compound	space group	case	theory	result
Se2BrCl	P21/c	-	ML-r2SCAN+rVV10	hole mass 1.76 m_e
triclinic AuBrCl3Ga	No. 1	-	ML-r2SCAN+rVV10	hole mass 2.93 m_e
tetragonal Ag2Ce2Na2S5Se5Sr4	No. 82	-	ML-r²SCAN	hole mass 1.69 m_e
tetragonal K3O8V	No. 121	-	ML-r²SCAN	hole mass 5.7 m_e
hexagonal AgLa3SiTe7	No. 173	-	ML-r2SCAN+rVV10	hole mass 0.80 m_e
monoclinic MnMo2Na2Se6	No. 12	-	ML-r2SCAN+rVV10	hole mass 1.62 m_e
monoclinic Cs4LiO8PSnSr3	No. 14	carriers: holes	ML-HSE06 with spin-orbit coupling where it matters, averaged at 300 K, over all directions	mean hole mass in HSE06 5.0 mₑ
orthorhombic AgCl2F2Rb2	No. 64	-	ML-r2SCAN+rVV10	hole mass 2.55 m_e
Gd2MgCrO6	P-1	-	ML-r2SCAN+U	hole mass 6.2 m_e
RaB4S7	Pmn21	-	ML-r2SCAN+rVV10	hole mass 1.55 m_e
Sn4Se3Te	Cm	-	ML-r2SCAN+rVV10	hole mass 0.247 m_e
monoclinic Ag4MnO6Pt	No. 5	-	ML-r2SCAN+U	hole mass 2.16 m_e
NaLaP4O12	P21/c	-	ML-r²SCAN	hole mass 17.4 m_e
hexagonal CCaCsFO3	No. 187	-	ML-r²SCAN	hole mass 3.07 m_e
trigonal BaO8P2Pt	No. 147	-	ML-r²SCAN	hole mass 4.0 m_e
rhombohedral BeN2Zr	No. 166	-	ML-r²SCAN	hole mass 0.68 m_e